Surrogate-model predictions

At the estimated HSE level, the Bi-C pair (Bi_Si–C_i) in 4H-SiC shows a complex binding energy (isolated defects minus complex) for Bi_Si^1- + C_i^1- ⇌ (Bi_Si-C_i)^2- of 0.7 eV. According to estimated r²SCAN, Sr migration by the vacancy mechanism in CoSi2 [Fm-3m] (fluorite-type, on Co's site, paired with a vacancy of Co) has a migration barrier of 2.89 eV. According to ML-HSE, Re on Hf's site next to a vacancy of Hf in monoclinic HfO2 [P21/c] (remark: shallow levels aren't counted) has a double acceptor level (1-/2-) above E_v of 2.98 eV. According to surrogate HSE, the Be-La pair (BeGa–LaGa) in alpha-GaN has a complex binding energy (isolated defects minus complex) for Be_Ga^0 + La_Ga^1+ ⇌ (Be_Ga-La_Ga)^1+ of 1.04 eV. According to estimated HSE, the F-Li pair (F_O–Li_i) in alpha-quartz SiO2 [P3_221] has a complex binding energy (isolated defects minus complex) for F_O^1+ + Li_i^1+ ⇌ (F_O-Li_i)^2+ of -1.11 eV. At the estimated HSE level, the Ba-Y pair (BaSn–YSn) in tetragonal SnO shows a complex binding energy (isolated defects minus complex) for Ba_Sn^0 + Y_Sn^1+ ⇌ (Ba_Sn-Y_Sn)^1+ of 0 eV. At the ML-HSE level, the Ga-Li pair (Ga_In–Li_i) in zinc-blende InP shows a complex binding energy (isolated defects minus complex) for Fermi level in the middle of the gap of 0.01 eV. According to ML-predicted r²SCAN, the B–vacancy pair moving on the Ta sublattice in bcc Ta has a migration barrier of 1.15 eV. At the estimated HSE level, La on Zr's site next to interstitial O in monoclinic ZrO2 [P21/c] shows a complex binding energy (isolated defects minus complex) for La_Zr^1- + O_i^0 ⇌ (La_Zr-O_i)^1- of 0.49 eV. According to ML-predicted HSE, the Ga-Zr pair (GaO–ZrGe) in α-quartz GeO2 (remark: shallow levels aren't counted) has a donor level (1+/0) above E_v of 3.37 eV. At the ML-predicted HSE level, the Al-Si pair (AlZn–SiTe) in cubic ZnTe shows a complex binding energy (isolated defects minus complex) for Fermi level at the conduction band minimum of 1.03 eV. According to surrogate HSE, the Be-H pair (Be_Al–H_i) in rhombohedral LaAlO3 has a complex binding energy (isolated defects minus complex) for Be_Al^1+ + H_i^1+ ⇌ (Be_Al-H_i)^2+ of 0.51 eV. According to ML-predicted r²SCAN, the Ga–vacancy pair moving on the Rh sublattice in fcc Rh has a migration barrier of 1.72 eV. At the ML-estimated HSE level, the Ge-F pair (Ge_C–F_i) in cubic diamond (C) shows a complex binding energy (isolated defects minus complex) for neutral pair from neutral constituents of 0.41 eV. At the ML-predicted HSE level, Ba on Al's site next to C on N's site in wurtzite AlN [P63mc] shows a complex binding energy (isolated defects minus complex) for Fermi level at the valence band maximum of 3.14 eV. At the ML-predicted HSE level, the As-Sn pair (AsO–SnMg) in B1 MgO (remark: shallow levels aren't counted) shows a double donor level (2+/1+) below E_c of 4.81 eV. At the ML-predicted HSE level, the Br-Re pair (BrO–ReSc) in C-type Sc2O3 (remark: shallow levels aren't counted) shows an acceptor level (0/1-) below E_c of 0.83 eV. At the estimated HSE level, the Ca-Mg pair (CaIn–MgZn) in InGaZnO4 [P2/m] (alloy in an ordered configuration) shows a complex binding energy (isolated defects minus complex) for Ca_In^1- + Mg_Zn^0 ⇌ (Ca_In-Mg_Zn)^1- of -0.01 eV. At the ML-HSE level, the As–vacancy pair moving on the O sublattice in θ-Al2O3 (q = +1) shows a migration barrier of 2.85 eV. According to ML-predicted HSE, the Cl-Cl pair (ClS–ClS) in cubic ZnS (remark: shallow levels aren't counted) has a transition level (2+/0) below E_c of 0.15 eV. At the estimated HSE level, the Cl-Ni pair (Cl_i–Ni_i) in β-Ga2O3 [C2/m] shows a complex binding energy (isolated defects minus complex) for Cl_i^1- + Ni_i^0 ⇌ (Cl_i-Ni_i)^1- of 0.52 eV. At the ML-estimated HSE level, the B-P pair (BZr–PZr) in HfZrO4 [Pc] (alloy in an ordered configuration) shows a complex binding energy (isolated defects minus complex) for B_Zr^0 + P_Zr^1+ ⇌ (B_Zr-P_Zr)^1+ of 0.85 eV. According to ML-predicted HSE, interstitial C next to interstitial Li in cubic Y2O3 [Ia-3] has a complex binding energy (isolated defects minus complex) for neutral pair from neutral constituents of 2.36 eV. At the ML-estimated HSE level, P on Si's site next to interstitial Cu in diamond cubic Si [Fd-3m] (remark: shallow levels aren't counted) shows a double donor level (2+/1+) above E_v of 0.53 eV.